Estimated by a model fitted to DFT

According to ML-estimated r²SCAN+rVV10, the ZnSnO$_3$(11-20)/Sb$_2$S$_3$(100) interface has a work of separation of 0.48 J/m².

At the ML-estimated r²SCAN+rVV10 level, Pnma YAlO3(001) on Pm-3m UO3(110) shows a work of separation of 1.41 J/m².

At the ML-estimated r²SCAN+rVV10 level, the MgTe(11-20)/RbSmS$_2$(0001) interface shows a work of separation of 0.23 J/m².

At the ML-estimated r²SCAN+rVV10 level, the TaMoN(001)/Zr$_9$S$_2$(001) interface shows a work of separation of 2.96 J/m².

According to ML-estimated r²SCAN+rVV10, a film of Cd(0001) on CrB-type TaB(111) (remark: this method has passed no lab check, and failed one on pairs that react) has a work of separation of 2.08 J/m².

At the ML-estimated r²SCAN+rVV10 level, P63mc CdBr2(0001) [4H polytype] on I-42d CuGaSe2(101) shows a work of separation of 0.19 J/m².

According to ML-estimated r²SCAN+rVV10, the W$_5$Si$_3$(110)/Pt$_2$Si(112) interface has a work of separation of 3.54 J/m².

At the ML-estimated r²SCAN+rVV10 level, the MgAg(100)/Te$_2$SO$_7$(110) interface (remark: this method failed a lab check: work of separation) shows a work of separation of 1.71 J/m².

According to ML-estimated r²SCAN+rVV10, the ZnIn$_2$Te$_4$(001)/ZnSe$_2$(100) interface has a work of separation of 0.57 J/m².

According to ML-estimated r²SCAN+rVV10, the VB$_2$(10-11)/Rh$_2$P(100) interface has a work of separation of 4.44 J/m².

According to ML-estimated r²SCAN+rVV10, the ScS(100)/LuRh$_2$(111) interface has a work of separation of 2.55 J/m².

At the ML-estimated r²SCAN+rVV10 level, I-42d SiO2(101) on P3121 GaPO4(0001) shows a work of separation of 2.92 J/m².

According to ML-estimated r²SCAN+rVV10, the TiSi(001)/PdSi(111) interface has a work of separation of 2.81 J/m².

According to ML-estimated r²SCAN+rVV10, the Fe(110)/trigonal SiO$_2$(10-10) interface (remark: this method failed a lab check: work of separation) has a work of separation of 2.68 J/m².

At the ML-estimated r²SCAN+rVV10 level, the HoRh(111)/Ni$_3$Si(110) interface shows a work of separation of 3.89 J/m².

At the ML-estimated r²SCAN+rVV10 level, the hexagonal Co(0001)/Y$_3$Ge$_4$(001) interface shows a work of separation of 2.77 J/m².